{"compound": "amorphous Ge13Nb83Zr4", "method": "ML-r2SCAN", "remark": "a learned potential made the glass", "density [g/cm³]": 8.02}
{"compound": "Li5CuSi3O9", "space_group": "P21", "method": "ML-r2SCAN", "bulk modulus [GPa]": 82}
{"compound": "amorphous P0.74B0.16Sr0.1O2.19", "method": "ML-r2SCAN+rVV10", "remark": "a learned potential made the glass", "formation energy [eV/atom]": -2.42}
{"compound": "Tl2TeI6", "space_group": "P-43m", "system": "Mg on Tl's site", "method": "ML-DD-RSH-CAM", "remark": "further charges may be stable", "transition level above valence band (0/-1) [eV]": 1.77}
{"compound": "Sr6Co9Os2Ru4", "space_group": "Cmmm", "method": "ML-PBEsol", "shear modulus [GPa]": 31.5}
{"compound": "Cu2S3O6", "space_group": "P-1", "method": "ML-r2SCAN+rVV10", "mean electron mass [electron masses]": 3.8}
{"compound": "SrAc2O4", "space_group": "Pnma", "system": "(1 0 0) facet", "method": "ML-r2SCAN", "surface energy [J/m²]": 0.75}
{"compound": "LiMg2ReN4", "space_group": "Pmn2_1", "system": "at 300 kelvin", "method": "ML-r2SCAN", "isotopically pure lattice thermal conductivity [W/(m K)]": 21.8}
{"compound": "amorphous Al60Si34Sc6 oxynitride with 8% N", "method": "an ML model of a learned potential", "density [g/cm³]": 2.76}
{"compound": "IrTe2/InAs (110)", "method": "ML-r2SCAN", "interface energy [J/m²]": 0.54}
{"compound": "amorphous LuGeYOxNy (Lu:Ge:Y = 52:33:15, O:N = 50:50)", "method": "ML-r2SCAN+rVV10", "remark": "a learned potential made the glass", "density [g/cm³]": 7.52}
{"compound": "C12H12CdO6", "space_group": "C2/c", "method": "ML-r2SCAN+rVV10", "hole mass [m_e]": 6.6}
{"compound": "film of crystalline Ta3Mo on a-Al2O3, with 7 interfacial O atoms per nm²", "method": "ML-r2SCAN", "remark": "a learned potential made the glass", "unrelaxed work of separation [J/m²]": 1.86}
{"compound": "Au3Zn/Si (110)", "method": "ML-r2SCAN", "interface energy [J/m²]": 0.59}
{"compound": "double perovskite calcium magnesium tungstate", "system": "Ca-site La (La_Ca)", "method": "ML-r2SCAN with HSE06 band edges", "remark": "further charges may be stable", "transition level above valence band (+1/0) [eV]": 4.00}
{"compound": "amorphous Si0.5B0.42Na0.08O1.67", "method": "ML-r2SCAN+rVV10", "remark": "a learned potential made the glass", "Young's modulus [GPa]": 42.8}
{"compound": "Cs2GeS3", "space_group": "C2/m", "system": "(1 0 0) facet", "method": "ML-r2SCAN+rVV10", "ionization potential [eV]": 4.58}
{"compound": "SrCS2", "space_group": "R-3m", "system": "interstitial S", "method": "ML-r2SCAN with HSE06 band edges", "remark": "further charges may be stable", "transition level above valence band (+1/0) [eV]": 0.50}
{"compound": "V2Ru3As", "space_group": "Cmmm", "method": "ML-r2SCAN", "plasma frequency [eV]": 2.85}
{"compound": "amorphous Al0.49Si0.34Mg0.17O1.585", "method": "ML-r2SCAN+rVV10", "remark": "a learned potential made the glass", "formation energy [eV/atom]": -3.08}
{"compound": "Mg3Si2", "space_group": "P4/mbm", "method": "ML-r2SCAN", "plasma frequency [eV]": 5.27}
{"compound": "AgGaSe2", "space_group": "I-42d", "system": "Mg on Ga's site", "method": "ML-DD-RSH-CAM", "remark": "further charges may be stable", "transition level above valence band (+1/0) [eV]": 0.01}
{"compound": "interface of Al0.0625Ga0.9375As0.5625Sb0.4375 with AlP0.375Sb0.625, (001) orientation, at the in-plane lattice constant of InP", "method": "ML-HSE06 + spin-orbit coupling", "remark": "this method failed a lab check", "hole barrier from the first layer into the second [eV]": 0.35}
{"compound": "ZrAs on Si(111)", "method": "ML-r2SCAN with HSE06 band edges", "remark": "this method failed a lab check", "electron barrier [eV]": 0.25}